Machine-learning estimates for real and hypothetical materials

A (01-12)-oriented surface of Ba3SnNb2N9 (P-3m1, No. 164) was studied in an ML model of the study of adsorption in HSE06 (starting from r²SCAN's structures), where its E_ads of CO (HSE06) equals -1.48 eV.
Within ML-HSE06, Cs8Zr4Al6Hf6O35Te (P1, No. 1) is found to have a predicted band gap of 4.82 eV.